Within ML-r²SCAN+rVV10, Nb(110) deposited on Nb-terminated Nb$_2$AlC(0001) (remark: this method failed a lab check) is found to have a reversible work per unit area to separate the interface into two free surfaces of 4.96 J/m2.
Within ML-r²SCAN+rVV10, Cd(0001) deposited on Ta$_2$C(0001) (remark: this method failed a lab check) is found to have a reversible work per unit area to separate the interface into two free surfaces of 2.85 J/m2.
Within ML-r²SCAN+rVV10, Ni(111) deposited on ZrO2-terminated BaZrO$_3$(001) (remark: this method failed a lab check) is found to have a reversible work per unit area to separate the interface into two free surfaces of 1.43 J/m2.
Within ML-r²SCAN+rVV10, Ru(0001) on IrO2(100) (rutile structure) (remark: this method failed a lab check) is found to have a reversible work per unit area to separate the interface into two free surfaces of 3.44 J/m2.
Within ML-r²SCAN+rVV10, Sr(001) deposited on CoSi(001) (remark: this method failed a lab check) is found to have a reversible work per unit area to separate the interface into two free surfaces of 1.98 J/m2.
Within ML-r²SCAN+rVV10, Pt(001) deposited on Co-terminated CoSi(111) (remark: this method failed a lab check) is found to have a reversible work per unit area to separate the interface into two free surfaces of 4.30 J/m2.
Cu(111) deposited on RuB$_2$(110) was studied in ML-r²SCAN+rVV10 (remark: this method failed a lab check), where its reversible work per unit area to separate the interface into two free surfaces equals 3.52 J/m2.
Within ML-r²SCAN+rVV10, Re(0001) deposited on Mo-terminated Mo$_3$Si(001) (remark: this method failed a lab check) is found to have a reversible work per unit area to separate the interface into two free surfaces of 4.53 J/m2.
Within ML-r²SCAN+rVV10, Sr(001) deposited on TiB(210) (remark: this method failed a lab check) is found to have a reversible work per unit area to separate the interface into two free surfaces of 1.62 J/m2.
NiAl(110) on CoSi2(110) (fluorite structure) was studied in ML-r²SCAN+rVV10 (remark: this method failed a lab check), where its reversible work per unit area to separate the interface into two free surfaces equals 3.31 J/m2.
Within ML-r²SCAN+rVV10, Bi(0001) deposited on Si-terminated Mo$_5$Si$_3$(110) (remark: this method failed a lab check) is found to have a reversible work per unit area to separate the interface into two free surfaces of 0.90 J/m2.
Sn(100) deposited on Nb$_2$C(0001) was studied in ML-r²SCAN+rVV10 (remark: this method failed a lab check), where its reversible work per unit area to separate the interface into two free surfaces equals 3.31 J/m2.
Within ML-r²SCAN+rVV10, K(110) deposited on MgO(110) (remark: this method failed a lab check) is found to have a reversible work per unit area to separate the interface into two free surfaces of 0.81 J/m2.
Zn(0001) deposited on V$_2$C(111) was studied in ML-r²SCAN+rVV10 (remark: this method failed a lab check), where its reversible work per unit area to separate the interface into two free surfaces equals 2.70 J/m2.
Ta(110) deposited on quartz-type GeO$_2$(0001) was studied in ML-r²SCAN+rVV10 (remark: this method failed a lab check), where its reversible work per unit area to separate the interface into two free surfaces equals 3.06 J/m2.
Within ML-r²SCAN+rVV10, Be(0001) deposited on CaO(110) (remark: this method failed a lab check) is found to have a reversible work per unit area to separate the interface into two free surfaces of 1.68 J/m2.